Neural-network predictions for materials that may not exist (not simulated directly).

Tl(0001) on HfSiO4(100) (zircon structure) by ML-r2SCAN+rVV10 (remark: this method failed a lab check) => interface separation energy 0.47 J m-2
Zr2GeO2 in P-1, (111) surface by ML-r²SCAN => surface energy 1.03 J m-2
CuInO2 in P63/mmc, Br on O's site by ML-r2SCAN with HSE06 band edges (remark: further charges may be stable) => (+1/0) donor level above the valence band 1.57 eV
Cu(111) on YF₃(010) by ML-r2SCAN+rVV10 with HSE06 band edges => n-type Schottky barrier height 3.97 eV